crystal  symmetry  theory  shear sound velocity [km/s]
BaNi2Zn3  Cmcm, No. 63  ML-r²SCAN  1.94